1. a-B<sub>0.6</sub>Sc<sub>0.4</sub>O<sub>1.036</sub>N<sub>0.309</sub>: ML-r2SCAN (remark: a learned potential made the glass) per-atom formation energy -2.61 eV/atom
2. a-Al<sub>0.51</sub>Si<sub>0.49</sub>O<sub>1.403</sub>N<sub>0.228</sub>: ML-r2SCAN (remark: a learned potential made the glass) per-atom formation energy -2.70 eV/atom